Machine-learning estimates for real and hypothetical materials (not calculations).

Q: What does ML-r²SCAN give for the (100) facet of La₂YGaO₆ [P2₁/c]?
A: The ionization potential is 5.62 eV.

Q: What does ML-r²SCAN give for the (100) surface of KSr2Zr4O10F [P21/c]?
A: The ionization potential is 5.06 eV.

Task: estimate the ML-r²SCAN result for the (201) facet of RbMnP [Pbam].
Answer: ionization potential 2.36 eV

Task: estimate the ML-r²SCAN result for the (010) facet of MgMo₂O₄ [Pnnm].
Answer: ionization potential 3.22 eV

Q: What does ML-r²SCAN give for the (20-1) surface of Ba5Zn2O9 [C2]?
A: The ionization potential is 3.36 eV.

Task: estimate the ML-r²SCAN result for the (111̄) facet of B₂SO₆ [C2].
Answer: ionization potential 8.93 eV

Task: estimate the ML-r2SCAN+rVV10 result for the (10-14) surface of AlAs [R-3m].
Answer: ionization potential 5.18 eV

Task: estimate the ML-r2SCAN+rVV10 result for the (0001) facet of Be₃Sc₂Se₆ [R3̄m].
Answer: ionization potential 6.09 eV

Q: What does ML-r2SCAN+U+rVV10 give for the (202̄5) facet of TmSc₃O₆ [R3] (remark: 4f levels left out)?
A: The ionization potential is 5.57 eV.

Task: estimate the ML-r²SCAN result for the (110) facet of CaBeZn₂O₄ [I4̄2m].
Answer: ionization potential 5.31 eV

Q: What does ML-r2SCAN+rVV10 give for the (112̄1) facet of Pr₂CBr₂ [P3̄m1] (remark: 4f levels left out)?
A: The ionization potential is 4.48 eV.

Task: estimate the ML-r2SCAN+D4 result for the (100) facet of InSeBr (indium selenobromide) [P2₁/c].
Answer: ionization potential 6.93 eV

Task: estimate the ML-r²SCAN result for the (310) facet of ZnAl₂GeAs₄ [Cmc2₁].
Answer: ionization potential 5.25 eV

Q: What does ML-r²SCAN give for the (110) facet of Sr₃AsN [Pm3̄m]?
A: The ionization potential is 1.72 eV.

Task: estimate the ML-r2SCAN+rVV10 result for the (112) surface of NaAlS2 [P-4m2].
Answer: ionization potential 5.73 eV

Q: What does ML-r²SCAN give for the (010) surface of NaNbN2 [Pnma]?
A: The ionization potential is 4.42 eV.

Q: What does ML-r²SCAN give for the (112̄0) facet of Mg₃InN₃ [P6₃/mmc]?
A: The ionization potential is 4.30 eV.

Task: estimate the ML-r²SCAN result for the (100) surface of BaTi2Ce2N6 [I4/mmm].
Answer: ionization potential 3.44 eV

Q: What does ML-r²SCAN give for the (110) surface of KO4H4F [Pbca]?
A: The ionization potential is 6.20 eV.

Q: What does ML-r²SCAN give for the (110) facet of LiCu₂PSe₄ [Cmcm]?
A: The ionization potential is 4.82 eV.

Task: estimate the ML-r²SCAN result for the (001) facet of La₂Si₂O₇ (lanthanum pyrosilicate) [P2₁/m].
Answer: ionization potential 6.61 eV

Task: estimate the ML-r2SCAN+rVV10 result for the (131̄) facet of Rh₄IBrCl₂O₄ [P1̄].
Answer: ionization potential 5.73 eV

Task: estimate the ML-r²SCAN result for the (010) facet of CsF (caesium fluoride) [Cmcm].
Answer: ionization potential 5.53 eV

Task: estimate the ML-r²SCAN result for the (111) facet of K₂TiF₆ (dipotassium hexafluorotitanate) [Fm3̄m].
Answer: ionization potential 8.68 eV

Task: estimate the ML-r²SCAN result for the (110) facet of TiSn₄Se₁₀ [P4̄2₁m].
Answer: ionization potential 5.77 eV

Task: estimate the ML-r2SCAN+rVV10 result for the (111) surface of YZnIn2Te4As [C2].
Answer: ionization potential 5.34 eV

Task: estimate the ML-r²SCAN result for the (001) facet of K₂Zn₃F₈ [C2/m].
Answer: ionization potential 6.22 eV

Q: What does ML-r²SCAN give for the (001) surface of DySbO4 [P-1] (remark: 4f levels left out)?
A: The ionization potential is 6.10 eV.

Q: What does ML-r2SCAN+U+rVV10 give for the (001) surface of CuSO4 [P-1]?
A: The ionization potential is 8.23 eV.

Q: What does ML-r²SCAN give for the (101) facet of perovskite yttrium orthoscandate?
A: The ionization potential is 5.62 eV.

Q: What does ML-r²SCAN give for the (110) facet of Mg₃(AsO₄)₂ (trimagnesium diarsenate) [P2₁/c]?
A: The ionization potential is 7.57 eV.

Q: What does ML-r²SCAN give for the (111) facet of Sc₂SiO₅ (scandium monosilicate) [Cmc2₁]?
A: The ionization potential is 6.73 eV.